Estimated by a model fitted to DFT

When the Si–vacancy pair moving on the O sublattice in corundum Al2O3 (R-3c, rhombohedral) (q=-2) is calculated with ML-estimated HSE, the migration barrier is 5.07 eV. We ran ML-HSE on interstitial Li next to interstitial vanadium (V, which isn't a vacancy) in wurtzite GaN (P63mc) and found that its binding energy (positive if they attract) (Fermi level at the valence band's top) is -1.06 eV. We ran ML-HSE on P_Hf–N_O in monoclinic HfO2 and found that its binding energy (positive if they attract) (between neutral defects) is 3.78 eV. When As on C's site next to Se on C's site in 4H-SiC (P63mc) is calculated with surrogate HSE, the binding energy (positive if they attract) (As_C(+1) + Se_C(+2) → As_C–Se_C(+3)) is -0.9 eV.